| formula | space group | system | method | remark | result |
|---|---|---|---|---|---|
| Ba1 Mg4 Rh3 Zn5 | Cmmm, #65 | - | ML-r²SCAN | - | intensity reflection coefficient at 633 nm 60.8 % |
| As4 Ni2 Rh2 Y3 | P-3m1, #164 | - | ML-r²SCAN | - | stiffness coefficient c11 215 GPa |
| C10H6CdN10O6 | P21 | - | ML-r²SCAN+SOC | - | linear spin-splitting coefficient for holes 0.0465 eV Å |
| Cr1 Lu1 O6 W1 | P-31c, #163 | - | ML-r²SCAN+U | - | μ_0M_s 0.233 T |
| Ge3 Mn2 Pt1 Zr3 | P-62m, #189 | - | ML-r²SCAN | - | interband contribution to ε2 at 1.25 eV 24.8 |
| Mg4 Pd1 | I4/mmm, #139 | - | ML-r²SCAN | - | intensity reflection coefficient at 650 nm 79.8 % |
| PdW7Se16 | Amm2 | - | ML-r²SCAN+rVV10 | - | crystal density 8.62 g/cm3 |
| Al1 Sb1 Y2 | P2_1/m, #11 | - | ML-r²SCAN | - | stiffness coefficient c11 134 GPa |
| C10H12CuN2O8Mo2 | P2_1/c, #14 | - | ML-r²SCAN+rVV10 | - | bandgap pressure coefficient αP -28 meV/GPa |
| MnHf(BS3)2 | R-3 | at 300 K | ML-r²SCAN+U | - | κ_lat 3.37 W m⁻¹ K⁻¹ |
| ErCoGe | P63/mmc | - | ML-r²SCAN | - | stiffness coefficient c12 73 GPa |
| As4 Ba1 Ca6 Se17 | R-3m, #166 | - | ML-HSE06 | - | electronic polarizability 85 Å³ per formula unit |
| Ge1 K2 O5 Ti1 | P4/nmm, #129 | - | ML-r²SCAN | - | me* in the ab plane 3.5 mₑ |
| La2O3 | P-3m1 | - | ML-r²SCAN | - | energy distance from the lowest conduction band to the next 1.14 eV |
| Al1 Bi2 K3 | Ibam, #72 | - | ML-r²SCAN+rVV10 shifted to the HSE06 gap | - | ideal solar cell efficiency for a 0.5 μm thick absorber with direct absorption only 20.9 % |
| In1 S8 Ti4 | F-43m, #216 | - | ML-r²SCAN | - | bulk modulus under hydrostatic loading 67 GPa |
| Pd1 Sc6 Sn2 | P-62m, #189 | - | ML-r²SCAN | - | elastic modulus (E) 96 GPa |
| Ba1 Ge4 Rh2 Y1 | Immm, #71 | - | ML-r²SCAN | - | reflectance at the dip 40.5 % |
| C15H16ClNO4 | P2_1, #4 | - | ML-r²SCAN+rVV10 | - | energy separation between the two highest valence bands 0.001 eV |
| amorphous silicon-carbon-nitrogen-hydrogen (60 at.% Si, 17 at.% C, 4 at.% N and 19 at.% H, 1.983 g/cc) | - | - | ML-r²SCAN+rVV10 | a learned potential made the glass; the potential biases the coordination | mean coordination number ⟨r⟩ 3.8 |
| Al2 Cu1 Ni1 Pd2 Ti2 | P-4m2, #115 | - | ML-r²SCAN | - | stiffness coefficient c13 156 GPa |
| Cu3HfTa3O11 | P63/m | - | ML-r²SCAN+U shifted to the HSE06 gap | - | Abbe's number 12.4 |
| Bi1 Li4 O8 Sc3 | R-3m, #166 | - | ML-r²SCAN | - | vibrational free energy at 600 K -57 meV per atom |
| Al1 Ga1 Pd1 Sc1 | F-43m, #216 | - | ML-r²SCAN | - | g(EF) 0.320 per eV per atom |
| Hg6 Na2 Rb1 Y3 | P4/nmm, #129 | - | ML-r²SCAN | - | ρ0 × λ 20.9 ×10⁻¹⁶ Ω m² |
| C10H16ZnN2O4W4 | P-1 | - | ML-r²SCAN and r²SCAN+rVV10 | - | birefringence 0.327 |
| LiCa3MgCuSeS4 | R-3m | - | ML-r²SCAN+rVV10 | - | heat capacity per unit mass at constant volume and 298 K 0.595 J/g·K |
| Ir1 Sn2 Zr1 | Pnma, #62 | - | ML-r²SCAN | - | atomic volume 21.2 Å^3/atom |
| Al2 Co3 Zr1 | P4/mmm, #123 | - | ML-r²SCAN | - | ωp,max 3.92 eV |
| Al1 B14 Ga1 O24 | P6_3, #173 | - | ML-r²SCAN | - | me* in the ab plane 1.08 mₑ |
| H2 I1 Rb1 | Pnn2, #34 | - | ML-r²SCAN | - | r2SCAN band gap without spin-orbit coupling 5.08 eV |
| Ru6 Ti5 Zn1 | Immm, #71 | - | ML-r²SCAN | - | spin polarization P at the Fermi energy -3 % |